Estimated by a model fitted to DFT

Within estimated DFT-r2SCAN, interstitial Ru diffusion in monoclinic HfO2 (1+ charge state) is found to have a migration barrier of 3.13 eV.

Within surrogate DFT-r2SCAN, Ca migration by the vacancy mechanism in Cu [Fm-3m] (fcc, on Cu's site, paired with a vacancy of Cu) is found to have a migration barrier of 1.02 eV.

Interstitial Ti diffusion in orthorhombic Si2N2O (3+ charge state) was studied in ML-DFT-HSE06, where its migration barrier equals 0.94 eV.

Within estimated DFT-r2SCAN, interstitial Nb diffusion in ordered crystalline InGaZnO4 (1+ charge state) is found to have a migration barrier of 0.88 eV.

Interstitial As diffusion in 3C-SiC (neutral charge state) was studied in surrogate DFT-r2SCAN, where its migration barrier equals 1.73 eV.

Within ML-estimated DFT-r2SCAN, interstitial Ru diffusion in zinc blende ZnS (neutral charge state) is found to have a migration barrier of 0.96 eV.

Within estimated DFT-HSE06, P migration by the interstitial mechanism in GaSb [F-43m] (zinc-blende, charge +1) is found to have a migration barrier of 0.7 eV.

Interstitial B diffusion in α-quartz GeO2 (3+ charge state) was studied in ML-DFT-r2SCAN, where its migration barrier equals 0.91 eV.